Predictions of a model fitted to DFT for known or invented materials

| crystal | symmetry | system | method | remark | result |
|---|---|---|---|---|---|
| amorphous silicon aluminum zirconium oxynitride (Si0.54Al0.32Zr0.14O0.736N0.736) | - | - | ML-r2SCAN | a learned potential made the glass | static dielectric constant 10.0 |
| HfMg3ZnPbS7 | P21/m | - | ML-HSE06 | - | estimated band gap 1.85 eV |
| Hf(0001) (P6_3/mmc) contact to MgBr2(0001) (P-3m1) | - | - | ML-r2SCAN+rVV10 with HSE06 band edges | this method failed a lab check | electron barrier 0.98 eV |
| Ge/SiGe (Ge fraction 0.6875) heterostructure, pseudomorphic on Si0.96Ge0.04(001) | - | - | ML-HSE06 + spin-orbit coupling | this method failed a lab check | hole barrier from the first layer into the second 0.34 eV |
| Ba8Sn4SO3F24 | Cc | - | ML-r2SCAN | - | electronic permittivity by r2SCAN 2.57 |
| Zr11Au2C4S6 | P-6m2 | (10-12) surface | ML-r2SCAN | - | surface energy 1.57 J/m2 |
| crystalline RuTi/a-ZrO2 stack, with 2 O/nm² at the interface | - | - | ML-r2SCAN | a learned potential made the glass | unrelaxed work of separation 4.11 J/m² |
| Al8Ga4Sb6Se3 | C2/c | - | ML-HSE06 | - | estimated band gap 1.21 eV |
| Nb(110) on Mo-ended MoC(0001) (tungsten carbide structure) | - | - | ML-r2SCAN+rVV10 | this method failed a lab check | work of separation 4.95 J/m² |
| Ag(111) (Fm-3m) contact to OsSi(100) (P2_13) | - | - | ML-r2SCAN+rVV10 with HSE06 band edges | this method failed a lab check | electron barrier 0.69 eV |
| Bi | R-3m | dilute Se solute | ML-r2SCAN+rVV10 | - | heat of solution from its element -0.08 eV |
| Mg2FeCuCo2 | C2/m | - | ML-HSE06 | - | estimated band gap 0.00 eV |